Calculated results with some random noise added

formula  space group  case  method  E<sub>m</sub> (3D) [eV]
gallium monoarsenide  F-43m  Cl<sub>i</sub> diffusion, zinc-blende, charge state +1  approximate HSE06  0.86